Estimated by a model fitted to DFT

* cubic LaTe(100) on CsCl-type YbIn(100): ML-estimated r²SCAN+rVV10 work of separation (WoS) 1.24 J/m²
* hexagonal MoTe₂(0001) on rhombohedral BaSiF₆(112̄0): ML-estimated r²SCAN+rVV10 work of separation (WoS) 0.22 J/m²
* tetragonal CaO₂(001) on orthorhombic YCuS₂(100): ML-estimated r²SCAN+rVV10 work of separation (WoS) 0.51 J/m²
* hexagonal MnTe(101̄2) on rhombohedral KErS₂(101̄1): ML-estimated r²SCAN+rVV10 work of separation (WoS) 0.5 J/m²
* cubic Ba₃SnO(110) on MAX-phase Ti₂AlN(0001): ML-estimated r²SCAN+rVV10 work of separation (WoS) 1.61 J/m²
* AlB2-type YSi₂(112̄0) on cubic MgPd(110): ML-estimated r²SCAN+rVV10 work of separation (WoS) 1.89 J/m²
* P-3m1 MgCl2(0001) on Fm-3m CaTe(100): ML-estimated r²SCAN+rVV10 work of separation (WoS) 0.18 J/m²
* body-centered tetragonal In(001) on orthorhombic AlInN₂(110) [wurtzite (10-10)]: ML-estimated r²SCAN+rVV10 (remark: this method failed a lab check: work of separation) work of separation (WoS) 1.41 J/m²
* hexagonal InGaO₃(0001) on orthorhombic Ag₂SeO₄(001): ML-estimated r²SCAN+rVV10 work of separation (WoS) 1.05 J/m²
* L12 HfIr₃(100) on B2 VTc(100): ML-estimated r²SCAN+rVV10 work of separation (WoS) 6.46 J/m²
* Pm-3m Pd3Sn(100) on Fm-3m Ir(111): ML-estimated r²SCAN+rVV10 work of separation (WoS) 4.14 J/m²
* cubic YPd₃(100) on cubic ZrN(100): ML-estimated r²SCAN+rVV10 work of separation (WoS) 2.81 J/m²